Surrogate-model predictions for real and hypothetical materials (not first-principles results)

At the ML-r2SCAN+rVV10 with HSE06 band edges level, the calcium iodide (0001)/RbErO2(0001) heterointerface (remark: 4f levels left out) shows a valence offset (film less substrate) of -3.47 eV.

At the ML-r2SCAN level, Be4Sn2NF19 in F-43m shows a bulk modulus of 27.7 GPa.

At the ML-r2SCAN level, SnMoO4 in Fm-3m shows an electronic permittivity of 6.62.

According to ML-r2SCAN+rVV10, Ti2PAl2 in R-3m has a bulk modulus of 118 GPa.